crystal  symmetry  system  method  remark  result
triclinic C14H18Cl2N6O6  No. 2  -  ML-r2SCAN+rVV10  -  estimated band gap E_g 2.8 eV
orthorhombic CoTeSe  No. 52  -  ML-GGA-PBEsol  -  estimated band gap E_g 0.0 eV
amorphous B61N23Sn9H7 (2.748 g/cm3)  -  -  ML-r2SCAN+rVV10  a learned potential made the glass  formation energy per atom (E_form) -0.2 eV atom⁻¹
orthorhombic barium radium hafnium sulfide (Ba2RaHf3S9)  No. 64  -  ML-r²SCAN  -  static dielectric constant 48
hexagonal InGaO3(11-20) grown on monoclinic Te2O5(001)  -  -  ML-r2SCAN+rVV10 with HSE06 band edges  -  VBO (film − the substrate) 0.4 eV
P63/mmc C(0001) on P4/nmm CaHI(001)  -  -  ML-r2SCAN+rVV10  this method failed a lab check  work of separation W_sep 0.2 J m⁻²
trigonal potassium silver zirconium fluoride (KAgZrF6)  No. 149  -  ML-r²SCAN  -  hole eff. mass 42 m₀
a-SiO2/a-HfO2 (oxide layer: 75% Ga + 25% Lu)  -  -  ML-r²SCAN  a learned potential made the glass; this method failed a lab check; the HfO2 is largely crystalline  V_t shift 0.03 V
tetragonal thorium gallium germanide (Th2GaGe)  No. 141  (001) slab  ML-r2SCAN+rVV10  -  vacuum work function 3.6 eV
Sn(OH)Br  P212121  (110) surface  ML-r²SCAN  -  valence band maximum below the vacuum level 6.1 eV
rhombohedral barium strontium magnesium germanide (BaSrMgGe)  No. 160  -  ML-r2SCAN+rVV10  -  G-modulus 12 GPa
Cs2LiYbI6  Fm-3m  -  ML-r2SCAN+rVV10  -  hole eff. mass 1.3 m₀